Surrogate-model predictions

Compound	Functional	Interfacial work of separation [J m⁻²]
I4̄ InPS₄(100) on a R3̄m Ge₄As₂Te₇(0001) substrate	surrogate r2SCAN+rVV10	0.22
I4/mcm pentaniobium trisilicide (110) on a Pnnm copper diselenide (010) substrate	surrogate r2SCAN+rVV10	3.7